Estimated by a model fitted to DFT

ML-estimated r²SCAN+rVV10 run on orthorhombic Pd₂B(101)/monoclinic CuAl(101̄) interface finished: work of separation = 3 J/m²
ML-estimated r²SCAN+rVV10 run on Ibam SiS2(010) on Immm Rb2PtS2(001) finished: work of separation = 0.3 J/m²
ML-estimated r²SCAN+rVV10 run on zinc-blende ZnTe(110)/orthorhombic YF₃(010) interface finished: work of separation = 0.3 J/m²
ML-estimated r²SCAN+rVV10 run on cubic BeSe(110)/chalcopyrite AgGaTe₂(110) interface finished: work of separation = 0.2 J/m²
ML-estimated r²SCAN+rVV10 run on fcc Au(100)/bcc Mo(110) interface finished: work of separation = 3.8 J/m²
ML-estimated r²SCAN+rVV10 run on hexagonal MgB₂(101̄1)/β-Mo₂N(001) interface finished: work of separation = 3.1 J/m²
ML-estimated r²SCAN+rVV10 run on P63/mmc Sr(10-11) on Pm-3m TiRu(110) finished: work of separation = 2.1 J/m²
ML-estimated r²SCAN+rVV10 run on orthorhombic AuSn₄(010)/orthorhombic V₃B₄(001) interface finished: work of separation = 3.1 J/m²
ML-estimated r²SCAN+rVV10 run on fcc Al(110)/tetragonal SrGa₄(112) interface finished: work of separation = 1.3 J/m²
ML-estimated r²SCAN+rVV10 run on Be(0001) bonded to tetragonal zirconia-type ZrO₂(001) (remark: this method failed a lab check: a work of adhesion's change between two substrates) finished: work of separation = 1 J/m²
ML-estimated r²SCAN+rVV10 run on cubic HfN(100)/orthorhombic PtO₂(010) interface (remark: this method failed a lab check: work of separation) finished: work of separation = 4.6 J/m²
ML-estimated r²SCAN+rVV10 run on R-3m Bi4Se3(0001) on Fd-3m C(111) (remark: this method failed a lab check: work of separation) finished: work of separation = 1.8 J/m²